Machine-learning estimates, not calculations

* Y2BiO2(001) [I4/mmm] with a Ni3N(0001) [P6322] overlayer: ML-predicted r2SCAN+rVV10 W_sep 3.65 J m⁻²